Estimated by a model fitted to DFT

Mg on Hf's site next to Se on O's site in monoclinic HfO2 (P21/c) was studied in surrogate HSE (remark: shallow levels aren't counted), where its transition level below conduction band (+4/+2) equals 4.44 eV.